{"formula": "Tl2S2", "sg": "P-62m", "xc": "ML-r2SCAN and r2SCAN+rVV10", "ε(0)": 22.7}
{"formula": "iridium monosilicide in contact with alumina, interfacial oxygen 2 nm⁻²", "xc": "ML-DFT (r2SCAN)", "remark": "a learned potential made the glass; this method failed a lab check", "gate electrode EWF [eV]": 4.70}
{"formula": "NaAg3HfS4", "sg": "#57", "case": "(001) surface", "xc": "ML-r2SCAN+rVV10", "ionization potential [eV]": 5.26}
{"formula": "SrCaMnS3", "sg": "#62", "case": "calcium vacancy hopping, ion charge: 3, path: the easiest", "xc": "ML-HSE06 on a learned potential's paths", "barrier height for migration [eV]": 1.29}
{"formula": "YRh9Ga2", "sg": "P-3c1", "xc": "ML-DFT (r2SCAN)", "E_form [eV atom⁻¹]": -0.38}
{"formula": "Ho6SbAs2P3", "sg": "#12", "xc": "ML-r2SCAN+rVV10", "G-modulus [GPa]": 60}
{"formula": "C16H17BrO4", "sg": "#4", "case": "(100) surface", "xc": "ML-DFT (r2SCAN)", "specific surface energy [J/m²]": 0.03}
{"formula": "LiAgAu2Ti2O6", "sg": "#63", "xc": "ML-r2SCAN+rVV10", "G-modulus [GPa]": 49.0}